ML estimates for real and hypothetical materials (not first-principles results).

When the (010) surface of Pd2Pt3Al2 (space group Ibam) is calculated with ML-DFT-r2SCAN, the work function φ is 4.9 eV.
When BaGe2 (10-11) (space group P-3m1) is calculated with ML-DFT-r2SCAN, the work function φ is 3.1 eV.